Properties predicted by machine learning for possibly hypothetical materials.

When ML WSi2N4 supported on NiAl(110) is calculated with ML-r²SCAN+rVV10 with HSE06 band edges (remark: this method failed a lab check), the electron injection barrier is 1.64 eV.
We ran ML-r²SCAN+rVV10 on Ba7SrZn4Sb4P4 (C2/m, no. 12) (remark: without LO-TO splitting) and found that its top zone-centre optical mode is 332 cm^-1.
We ran ML-r2SCAN on Mn2Mo3P2Rh (I4/mcm) and found that its αV/3 at 300 K is 9.6 ppm/K.
When Ca4SbSe3 (I4/mmm, no. 139) is calculated with ML-r²SCAN+rVV10, the K0 is 49.2 GPa.
When Pb2Al2Si2O9 (Pbcn, no. 60) is calculated with ML-r2SCAN, the shear modulus μ is 55 GPa.
We ran ML-r²SCAN on a learned potential's paths on Si diffusion via vacancies in TiSi2 (I41/amd, no. 141) (path: the easiest) and found that its migration barrier is 0.32 eV.
We ran ML-r²SCAN+rVV10 on In3AsSe3 (Cm, no. 8) and found that its static dielectric constant ε0 is 13.0.
When a neutral vacancy on the N sublattice in Zr4TiN2 (P63/mmc, no. 194) (N-rich) is calculated with ML-r2SCAN, the formation energy is 4.28 eV.
We ran ML-r2SCAN on LaPt2CuGa2 (Cmmm) and found that its estimated energy band gap is 0.00 eV.
When AgInSnS4 (P4122, no. 91) is calculated with ML-r²SCAN+rVV10, the αV/3 at 300 K is 8.1 ppm/K.
We ran ML-r2SCAN on Sn3Os in contact with a-ZrO2 (remark: a learned potential made the glass; this method failed a lab check) and found that its EWF is 4.26 eV.
When KLiTcBr6 (P-31c, no. 163) is calculated with ML-HSE06, the electronic dielectric constant is 3.55.
When the Ca3Al2P4(110) surface (Pnnm, no. 58) (from the bulk band edges) is calculated with ML-r2SCAN, the ionisation energy is 3.76 eV.
We ran ML-r²SCAN with HSE06 band edges on a Li-for-Mg substitution in MgBeSe2 (I-42d, no. 122) (remark: further charges may be stable) and found that its trap level Et − Ev (0/-1) is 0.78 eV.
When an Al-for-Ge substitution in LiHo3Ge2O8F2 (C2/c, no. 15) is calculated with ML-HSE06 (remark: further charges may be stable; 4f levels left out), the trap level Et − Ev (0/-1) is 1.13 eV.
We ran ML-r²SCAN, from the Fermi surface on AgMnSe2 (Cm, no. 8) and found that its mean plasma frequency is 2.06 eV.
We ran ML-HSE06 on In4GeC6 (Pnnm, no. 58) and found that its estimated energy band gap is 0.08 eV.
When Li2P2S6 (Immm) is calculated with ML-r2SCAN, the electronic dielectric constant is 4.52.
We ran ML-r²SCAN+rVV10 with HSE06 band edges on F-43m CdSe(110) on P-43m Cu3TaSe4(110) and found that its valence-band edge of CdSe above that of Cu3TaSe4 is -0.53 eV.
We ran ML-RPBE on the (110) surface of Co5Zr4Si (P4/mmm) and found that its O adsorption energy (RPBE) is -2.20 eV.
We ran ML-r²SCAN+rVV10 on the MgTl2Mo2O8(102) surface (P-1, no. 2) and found that its ionisation energy is 6.71 eV.
When Au2CoIn (P4/mmm, no. 123) is calculated with ML-r²SCAN, quasi-harmonic to first order, the mean linear thermal expansion coefficient at 300 K from r2SCAN is 17.9 ppm/K.
When amorphous Sb49Al48Ta3 oxynitride with 37% N is calculated with ML-r2SCAN (remark: a learned potential made the glass), the formation energy per atom (ΔEf) is -1.72 eV per atom.
We ran ML-HSE06 with spin–orbit coupling on In0.625Ga0.375As/In0.1875Al0.8125As on GaAs(001) (remark: this method failed a lab check) and found that its conduction-band edge of In0.1875Al0.8125As above that of In0.625Ga0.375As is 0.66 eV.
We ran ML-r²SCAN+rVV10 with HSE06 band edges on ML MoSe2 supported on Pb(111) (remark: this method failed a lab check) and found that its electron injection barrier is 0.48 eV.
When Bi2PSe2 (P-3m1, no. 164) is calculated with ML-r2SCAN, the K0 is 24.4 GPa.
When the (211) surface of Cu2RuO6 (P42/mnm) is calculated with ML-r2SCAN, the surface energy is 0.76 J/m^2.
When ZrScTi4CoOs3 (P4mm, no. 99) is calculated with ML-r2SCAN, the estimated energy band gap is 0.00 eV.
When cubic RbH(100) on top of cubic BaSnO3(110) is calculated with ML-r²SCAN+rVV10 (remark: this method failed a lab check), the work of separation (WoS) is 0.49 J/m^2.
When Zn2MnSe3 (Cc) is calculated with ML-r²SCAN and PBEsol+U, the static dielectric constant ε0 is 9.7.
We ran ML-r2SCAN on amorphous SiO2/HfO2 with an oxide layer of Be, at 3.6×10¹⁴ cations/cm² (remark: a learned potential made the glass; this method failed a lab check; the HfO2 is largely crystalline) and found that its threshold voltage shift is 0.054 V.
When the Rh2Ga3As4(001) surface (P-4m2, no. 115) is calculated with ML-r²SCAN+rVV10, the surface energy is 0.90 J/m^2.